ML estimates (not first-principles results):

Calculations on melt-quenched amorphous 92.3In2O3-7.7MgO (mol%) with ML-r2SCAN+rVV10 (remark: a learned potential made the glass) yield a density of 6.80 g cm⁻³.

With ML-r2SCAN+rVV10, we obtain for melt-quenched amorphous Ge17Al11Te5Se67 (remark: a learned potential made the glass) a density of 4.17 g cm⁻³.

With ML-r2SCAN+rVV10, we obtain for amorphous Zr45Al30Si25 oxynitride with 60% N (remark: a learned potential made the glass) a density of 4.37 g cm⁻³.

Calculations on amorphous Na67Ge25W8 oxide with ML-r2SCAN+rVV10 (remark: a learned potential made the glass) yield a density of 3.81 g cm⁻³.

Calculations on a-Nb78Sn13P9 with ML-r2SCAN (remark: a learned potential made the glass) yield a density of 7.96 g cm⁻³.

With ML-r2SCAN+rVV10, we obtain for amorphous Fe76Ti14Zr10 oxide (remark: a learned potential made the glass) a density of 5.05 g cm⁻³.

With ML-r2SCAN+rVV10, we obtain for melt-quenched amorphous 68.4TiO2-31.6Bi2O3 (mol%) (remark: a learned potential made the glass) a density of 6.65 g cm⁻³.

Calculations on melt-quenched amorphous Ag21Si20Se59 with ML-r2SCAN+rVV10 (remark: a learned potential made the glass) yield a density of 4.88 g cm⁻³.